Compound & Symmetry & Functional & Bulk modulus B [GPa] \\
\hline
SrY3Zn & Cm & ML-r²SCAN & 34 \\